Estimates, from a fitted model

# ML-estimated c-axis lattice constant [angstroms]
R-3m BaV2Zn3K2O10 is 13.76
R-3m YCsSe2 is 24.66
R3c Cu4Ga3I13O36 is 11.89
R3 Cs4CdSn3Se9 is 12.70
I4/mcm SrNd2NiO5 is 9.59
P-62m HfBRu is 2.943
P-3m1 CaEr2Sb2 is 9.66
P4/nmm Co0.39Ni0.61S is 6.32
P63/mmc RbH3S2O9 is 9.64
R-3 Li3CaW3O12 is 13.67
R-3m Gd2SnCl2 is 18.56
I4/mmm Cs2Cu0.98Zn0.02O2 is 12.35
I-42d CsTlSe2 is 8.59
P4/mmm CsAg4Se3 is 8.54
P63/mmc Ba6Y2Ti4Se17 is 12.22
P-3 CsCu5As2IO10 is 8.91